Compound & Symmetry & Case & Theory & Remark & Transition level ε(-/0) measured from the VBM [eV] \\
\hline
monoclinic Ca$_{2}$PtIrO$_{6}$ & P2$_{1}$/c & Li-on-Ca substitution (Li$_\text{Ca}$) & ML-r2SCAN with HSE06 band edges & further charges may be stable & 0.3 \\